These calculated values have been blurred a little, so none is exact

When the Y–F complex (Y_Hf–F_O) in monoclinic HfO₂ is calculated with approximate HSE06, the charge-state transition level (0/−) referenced to the VBM is 6.03 eV.